Estimated by a model fitted to DFT

estimated r²SCAN+rVV10 predicts that Cu2CdGeSe4 (001) on top of CuGaO2 (01-12) has an interfacial work of separation of 0.59 J/m². estimated r²SCAN+rVV10 gives ScRh3 (100) on top of Ni2Ge (001) an interfacial work of separation of 3.86 J/m². estimated r²SCAN+rVV10 predicts that Cu (111) on top of Ba2PdF6 (111) (remark: this method failed a lab check: work of separation) has an interfacial work of separation of 0.47 J/m². estimated r²SCAN+rVV10 gives In(101) on YTaO4(−111) (M′-fergusonite structure) (remark: this method failed a lab check: a work of adhesion's change between two substrates) an interfacial work of separation of 0.46 J/m². estimated r²SCAN+rVV10 gives BaCu2Se2 (001) on top of SiO2 (101) [P41212] an interfacial work of separation of 1.92 J/m². estimated r²SCAN+rVV10 gives A15 W (110) on top of Lu2O3 (110) (remark: this method failed a lab check: work of separation) an interfacial work of separation of 2.4 J/m². estimated r²SCAN+rVV10 predicts that Mg2Ge (110) on top of TiNb3O6 (10-11) has an interfacial work of separation of 1.15 J/m². estimated r²SCAN+rVV10 gives β-Co (110) on top of Ge (110) (remark: this method failed a lab check: work of separation) an interfacial work of separation of 3.09 J/m².